Estimated by a model fitted to DFT

| compound | space group | system | method | remark | (0/−) CTL below the CBM [eV] |
|---|---|---|---|---|---|
| monoclinic HfO2 | P21/c | N interstitial complexed with Lu on the Hf site (N_i–Lu_Hf) | estimated DFT-HSE06 | shallow levels aren't counted | 2.86 |